{"formula": "Zr2PdGe3", "sg": "Fmmm", "xc": "ML-DFT (r2SCAN)", "v_F,rms [×10⁵ m/s]": 3.91}
{"formula": "BaAl5Fe6Ag2Pd", "sg": "P4/mmm, no. 123", "xc": "ML-DFT (r2SCAN)", "v_F,rms [×10⁵ m/s]": 3.42}
{"formula": "Sc6GeSi2S3", "sg": "C2/m, no. 12", "xc": "ML-DFT (r2SCAN)", "v_F,rms [×10⁵ m/s]": 5.38}
{"formula": "SrTiPt2Al", "sg": "I-4m2, no. 119", "xc": "ML-DFT (r2SCAN)", "v_F,rms [×10⁵ m/s]": 2.70}
{"formula": "Sc5C3As", "sg": "Cmcm", "xc": "ML-DFT (r2SCAN)", "v_F,rms [×10⁵ m/s]": 2.67}
{"formula": "Mn2Ca8P", "sg": "Immm, no. 71", "xc": "ML-DFT (r2SCAN)", "v_F,rms [×10⁵ m/s]": 2.53}
{"formula": "Sc2Nb4AlSn3", "sg": "P-4m2, no. 115", "xc": "ML-DFT (r2SCAN)", "v_F,rms [×10⁵ m/s]": 3.33}
{"formula": "TiCo2Zn6", "sg": "C222, no. 21", "xc": "ML-DFT (r2SCAN)", "v_F,rms [×10⁵ m/s]": 3.39}
{"formula": "La6Cu4Ag3Au2", "sg": "I4/mmm, no. 139", "xc": "ML-DFT (r2SCAN)", "v_F,rms [×10⁵ m/s]": 3.64}
{"formula": "La2Cu2Mn15", "sg": "R-3m", "xc": "ML-DFT (r2SCAN)", "v_F,rms [×10⁵ m/s]": 1.52}
{"formula": "Cs2AmV2O7", "sg": "Cmcm", "xc": "ML-DFT (r2SCAN)", "v_F,rms [×10⁵ m/s]": 0.80}
{"formula": "La6NiBi3Pd8", "sg": "C2/m", "xc": "ML-DFT (r2SCAN)", "v_F,rms [×10⁵ m/s]": 3.61}
{"formula": "Sr4AuGa", "sg": "P4/mmm, no. 123", "xc": "ML-DFT (r2SCAN)", "v_F,rms [×10⁵ m/s]": 4.40}
{"formula": "LaCoRhP2", "sg": "I-4m2", "xc": "ML-DFT (r2SCAN)", "v_F,rms [×10⁵ m/s]": 3.75}
{"formula": "BeZn2", "sg": "P-62m, no. 189", "xc": "ML-DFT (r2SCAN)", "v_F,rms [×10⁵ m/s]": 10.6}
{"formula": "Nd4Mg3Ga26Pd4", "sg": "Pbcm, no. 57", "xc": "ML-DFT (r2SCAN)", "v_F,rms [×10⁵ m/s]": 5.59}
{"formula": "Li5HfCu3Ag2Pd3", "sg": "I4mm, no. 107", "xc": "ML-DFT (r2SCAN)", "v_F,rms [×10⁵ m/s]": 6.07}
{"formula": "LiZr2Ta3N6", "sg": "P63/mcm, no. 193", "xc": "ML-DFT (r2SCAN)", "v_F,rms [×10⁵ m/s]": 3.56}
{"formula": "Ti2Co2Ir2MgIn", "sg": "P-4m2, no. 115", "xc": "ML-DFT (r2SCAN)", "v_F,rms [×10⁵ m/s]": 4.76}
{"formula": "Ba2Ga5Sn3", "sg": "C2/c, no. 15", "xc": "ML-DFT (r2SCAN)", "v_F,rms [×10⁵ m/s]": 7.01}
{"formula": "Sr2CuIn3", "sg": "Cm, no. 8", "xc": "ML-DFT (r2SCAN)", "v_F,rms [×10⁵ m/s]": 5.02}
{"formula": "HfNbAl", "sg": "Pnnm, no. 58", "xc": "ML-DFT (r2SCAN)", "v_F,rms [×10⁵ m/s]": 3.17}
{"formula": "ScZn3SnRh2", "sg": "P1, no. 1", "xc": "ML-DFT (r2SCAN)", "v_F,rms [×10⁵ m/s]": 5.04}
{"formula": "Ti2Rh3Zn2", "sg": "C2/m", "xc": "ML-DFT (r2SCAN)", "v_F,rms [×10⁵ m/s]": 4.21}
{"formula": "CrRh4AgSi2", "sg": "P4/mmm, no. 123", "xc": "ML-DFT (r2SCAN)", "v_F,rms [×10⁵ m/s]": 3.18}
{"formula": "ZrCoNiAl", "sg": "F-43m, no. 216", "xc": "ML-DFT (r2SCAN)", "v_F,rms [×10⁵ m/s]": 4.44}
{"formula": "MnAuHg", "sg": "P4/nmm, no. 129", "xc": "ML-DFT (r2SCAN)", "v_F,rms [×10⁵ m/s]": 8.7}
{"formula": "ScTiCo6", "sg": "Fm-3m, no. 225", "xc": "ML-DFT (r2SCAN)", "v_F,rms [×10⁵ m/s]": 2.84}
{"formula": "Ti5Ga2CuAu2", "sg": "Cmcm, no. 63", "xc": "ML-DFT (r2SCAN)", "v_F,rms [×10⁵ m/s]": 3.02}
{"formula": "V4Fe5Co3Si4", "sg": "R3m, no. 160", "xc": "ML-DFT (r2SCAN)", "v_F,rms [×10⁵ m/s]": 1.32}
{"formula": "Zr2Cu2Ag", "sg": "P4/mbm, no. 127", "xc": "ML-DFT (r2SCAN)", "v_F,rms [×10⁵ m/s]": 2.88}
{"formula": "Pd2Zn3In", "sg": "C2/c", "xc": "ML-DFT (r2SCAN)", "v_F,rms [×10⁵ m/s]": 8.6}